A fitted model's guesses for known or invented materials (not calculations)

Ca3Ga2N4 in C2/c, Ga vacancy, in the growth that favours it most; ML-r²SCAN with HSE06 band edges (remark: further charges may be stable); formation energy ΔE_f with the Fermi level at the center of the bandgap 3.01 eV
Cu2CdSnS4 in I-42m, Zn on Sn's site, in the growth that favours it most; ML-r²SCAN with HSE06 band edges (remark: further charges may be stable); formation energy ΔE_f with the Fermi level at the center of the bandgap 1.52 eV
FrGdZnS3 in Cmcm, S vacancy; an ML model of the study of a defect (r²SCAN+rVV10, against HSE06's band edges) (remark: further charges may be stable); defect formation energy E_f (E_F at midgap, most favorable chemical potentials) 1.55 eV
BaIn2Se4 in Fddd, no. 70, vacant selenium site, growth conditions giving the lowest defect formation energy; ML-r²SCAN+rVV10 with HSE06 band edges (remark: further charges may be stable); formation energy ΔE_f with the Fermi level at the center of the bandgap 1.36 eV
TlTaS4 in C2/c, no. 15, vacant thallium site, growth conditions giving the lowest defect formation energy; ML-r²SCAN with HSE06 band edges (remark: further charges may be stable); formation energy ΔE_f with the Fermi level at the center of the bandgap 0.37 eV
Bi2Se3 in Pnma, I on Se's site, in the growth that favours it most; ML-r²SCAN+rVV10 with HSE06 band edges (remark: further charges may be stable); formation energy ΔE_f with the Fermi level at the center of the bandgap 0.37 eV
WMoSe4 in P-6m2, no. 187, tungsten-site niobium, growth conditions giving the lowest defect formation energy; ML-r²SCAN+rVV10 with HSE06 band edges (remark: further charges may be stable); formation energy ΔE_f with the Fermi level at the center of the bandgap -0.34 eV
elemental selenium in P3121, no. 152, nitrogen on a lattice site, growth conditions giving the lowest defect formation energy; ML-r²SCAN+rVV10 with HSE06 band edges (remark: further charges may be stable); formation energy ΔE_f with the Fermi level at the center of the bandgap 3.37 eV
Ag2ZnIn2S5 in Cm, no. 8, zinc-site sodium; an ML model of the study of a defect (r²SCAN, against HSE06's band edges) (remark: further charges may be stable); defect formation energy E_f (E_F at midgap, most favorable chemical potentials) 0.32 eV
orthorhombic lithium indium disulfide, vacant sulfur site, growth conditions giving the lowest defect formation energy; ML-r²SCAN+rVV10 with HSE06 band edges (remark: further charges may be stable); formation energy ΔE_f with the Fermi level at the center of the bandgap 1.23 eV
Rb2PoTe3O12 in P21/c, no. 14, vacant polonium site, growth conditions giving the lowest defect formation energy; ML-r²SCAN with HSE06 band edges (remark: further charges may be stable); formation energy ΔE_f with the Fermi level at the center of the bandgap 5.29 eV
ZrS3 in P-1, N on S's site, in the growth that favours it most; ML-r²SCAN+rVV10 with HSE06 band edges (remark: further charges may be stable); formation energy ΔE_f with the Fermi level at the center of the bandgap 2.49 eV
As2Te2O5(TeO3)2 in R-3, no. 148, tellurium-site antimony, growth conditions giving the lowest defect formation energy; ML-r²SCAN with HSE06 band edges (remark: further charges may be stable); formation energy ΔE_f with the Fermi level at the center of the bandgap 0.55 eV
Ag3Ni3P2S8 in P1, no. 1, silver-site yttrium; an ML model of the study of a defect (r²SCAN, against HSE06's band edges) (remark: further charges may be stable); defect formation energy E_f (E_F at midgap, most favorable chemical potentials) 2.46 eV
Ba4In2Te2Se5 in P4/mbm, no. 127, barium-site lanthanum, growth conditions giving the lowest defect formation energy; ML-r²SCAN+rVV10 with HSE06 band edges (remark: further charges may be stable); formation energy ΔE_f with the Fermi level at the center of the bandgap 0.27 eV
MgMo3S4 in P-1, no. 2, sulfur-site fluorine, growth conditions giving the lowest defect formation energy; ML-r²SCAN with HSE06 band edges (remark: further charges may be stable); formation energy ΔE_f with the Fermi level at the center of the bandgap 1.62 eV
PdS in P42/m, Br on S's site, in the growth that favours it most; ML-r²SCAN with HSE06 band edges (remark: further charges may be stable); formation energy ΔE_f with the Fermi level at the center of the bandgap 0.59 eV
zinc monosulfide in P63mc, no. 186, sulfur-site nickel, growth conditions giving the lowest defect formation energy; ML-r²SCAN+rVV10 with HSE06 band edges (remark: further charges may be stable); formation energy ΔE_f with the Fermi level at the center of the bandgap 2.66 eV
Be2NiO3 in P42/mmc, no. 131, vacant beryllium site, growth conditions giving the lowest defect formation energy; ML-r²SCAN with HSE06 band edges (remark: further charges may be stable); formation energy ΔE_f with the Fermi level at the center of the bandgap 1.47 eV
Zr3GeO8 in P-43m, no. 215, zirconium-site niobium, growth conditions giving the lowest defect formation energy; ML-r²SCAN with HSE06 band edges (remark: further charges may be stable); formation energy ΔE_f with the Fermi level at the center of the bandgap 0.43 eV
KNaCaSn in F-43m, Nd on Na's site, in the growth that favours it most; ML-r²SCAN with HSE06 band edges (remark: further charges may be stable); formation energy ΔE_f with the Fermi level at the center of the bandgap 0.65 eV
AgInP2Se6 in P-31c, no. 163, selenium-site oxygen, growth conditions giving the lowest defect formation energy; ML-r²SCAN+rVV10 with HSE06 band edges (remark: further charges may be stable); formation energy ΔE_f with the Fermi level at the center of the bandgap 0.74 eV
GeSb2Br2 in P-3m1, no. 164, hydrogen interstitial; an ML model of the study of a defect (r²SCAN+rVV10, against HSE06's band edges) (remark: further charges may be stable); defect formation energy E_f (E_F at midgap, most favorable chemical potentials) 1.27 eV
Zn2Sn2As3P in C2, no. 5, phosphorus-site oxygen, growth conditions giving the lowest defect formation energy; ML-r²SCAN+rVV10 with HSE06 band edges (remark: further charges may be stable); formation energy ΔE_f with the Fermi level at the center of the bandgap 1.93 eV